Rough figures, taken from calculations and perturbed at random

At the approximate hybrid DFT (HSE06) level, the complex formed by hydrogen at an interstitial site and a fluorine dopant on an oxygen site (Hᵢ–F_{O}) in ferroelectric orthorhombic hafnia shows an Eb for neutral pair from neutral constituents (positive means attraction) of 3.33 eV.

According to approximate hybrid DFT (HSE06), the complex formed by nitrogen at an interstitial site and substitutional nitrogen (Nᵢ–N_{Si}) in diamond cubic silicon has an Eb for neutral pair from neutral constituents (positive means attraction) of 2.25 eV.

At the approximate hybrid DFT (HSE06) level, N on O's site next to W on In's site in bixbyite In2O3 in Ia-3 shows an Eb for N_{O}′ + W_{In}••• -> (N_{O}-W_{In})•• (positive means attraction) of 2.14 eV.

At the approximate hybrid DFT (HSE06) level, Ge on La's site next to N on O's site in hexagonal La2O3 in P-3m1 (remark: the host may rearrange around N_O(+2)) shows an Eb for Ge_{La}• + N_{O}•• -> (Ge_{La}-N_{O})••• (positive means attraction) of 0.91 eV.